Ta2N (10-10) (P-31m)/SrTe (100) (Fm-3m) interface | ML-r2SCAN+rVV10 with HSE06 band edges (remark: this method failed a lab check) | electron barrier: 0.5 eV
Yb (110) (Fm-3m)/Bi2Te3 (0001) (R-3m) interface | ML-r2SCAN+rVV10 with HSE06 band edges (remark: this method failed a lab check) | electron barrier: -0.7 eV
RhTe (10-10) (P6_3/mmc)/AlO2H (100) (Pnma) interface | ML-r2SCAN+rVV10 with HSE06 band edges (remark: this method failed a lab check) | electron barrier: 4.7 eV
Au (110) (Fm-3m)/Cu2ZnSiTe4 (110) (I-42m) interface, fit 3 | ML-r2SCAN+rVV10 with HSE06 band edges (remark: this method failed a lab check) | electron barrier: 0.6 eV
V3Sb (111) (Pm-3n)/La2O2Se (0001) (P-3m1) interface | ML-r2SCAN+rVV10 with HSE06 band edges (remark: this method failed a lab check) | electron barrier: 0.8 eV
P42/mnm RuO2(100) on I-42m NiSi3P4(100), fit 2 | ML-r2SCAN+rVV10 with HSE06 band edges (remark: this method failed a lab check) | electron barrier: 0.7 eV
In (101) (I4/mmm)/V2O5 (001) (P2_1/m) interface | ML-r2SCAN+rVV10 with HSE06 band edges (remark: this method failed a lab check) | electron barrier: 0.3 eV
NbN (10-11) (P-6m2)/ZnSe (110) (F-43m) interface | ML-r2SCAN+rVV10 with HSE06 band edges (remark: this method failed a lab check) | electron barrier: 0.6 eV
W (110) (Im-3m)/ScAl3C3 (0001) (P6_3/mmc) interface | ML-r2SCAN+rVV10 with HSE06 band edges (remark: this method failed a lab check) | electron barrier: 0.7 eV
Hf5Ge3 (10-10) (P6_3/mcm)/Gd3NbO7 (010) (Cmcm) interface | ML-r2SCAN+rVV10 with HSE06 band edges (remark: this method failed a lab check; 4f levels left out) | electron barrier: 0.8 eV
Dy (10-11) (P6_3/mmc)/GeS2 (001) (P2_1/c) interface | ML-r2SCAN+rVV10 with HSE06 band edges (remark: this method failed a lab check; 4f levels left out) | electron barrier: 1.3 eV
WC (10-11) (P-6m2)/ZnS (110) (F-43m) interface | ML-r2SCAN+rVV10 with HSE06 band edges (remark: this method failed a lab check) | electron barrier: 1.2 eV